Estimates, from a fitted model

# ML-estimated Young modulus [GPa]; ML-estimated thermal conductivity [W/(m K)]; ML-estimated hardness [GPa]; ML-estimated θ_D [K]; ML-estimated bulk modulus [GPa]
Ti0.95Hf0.05Sb0.97 128 6.1 4.35 307 87
Ba2Sb4AuF27 26.9 1.1 1.80 201 19.2
Ta0.82Mn2.18 240 7.3 8.9 376 167
Ti0.49Nb0.51C 503 42 30.4 842 272
LiB2 171 50 13.0 948 100
Pr0.34Yb2.66NbO7 198 1.7 10.0 422 156
Ir2.25Ti0.75Al1.1C1.8 230 12 10.5 319 245
Tm2Fe3B6 306 13 16.3 569 186
ScB2C2 273 56 5.8 827 129
MnFeGe 147 6.9 3.77 378 102
LaAl0.1Ni4.9 162 33 4.94 365 135
BiO 76 17 2.12 191 72
Hf0.2Nb0.8B2 540 75 24.1 800 280
Yb2Gd2Lu2Si6O21 (space group C2/m) 180 4.2 10.3 468 151
Mo5AlB2 358 23 16.0 502 263
Ni0.92Si0.08 223 58 3.10 450 199
Ca8V3IN10 110 3.2 6.0 438 84
Pr2SrCo2O7 193 2.8 9.8 426 139
TiMn2Si2 270 6.5 11.5 606 159
YbY2Al3Pd4 93 18 5.6 239 103
Ta0.33Fe0.27Co0.18Al0.22 275 11 12.2 405 205
LaTb2PO7 157 1.8 7.9 420 139
TaAsHo2O8 (space group P42/mnm) 185 3.2 7.1 433 169
Ba2YPO6 193 3.3 8.8 482 142
B4Fe2Rh 321 19 12.8 656 252
LiGa5Co6Ge7 164 16 6.9 396 120
SbS 37.5 1.4 1.00 202 26.8
Zr1.87Ni2Sn1.13 (space group P42/mnm) 184 14 9.6 361 146
GaBMo 325 27 8.7 556 223
Ag2S0.9Se0.1 28.1 0.27 0.388 146 60
VB12 463 39 33.1 1108 228
Ti0.8Te0.2C 225 22 15.9 558 126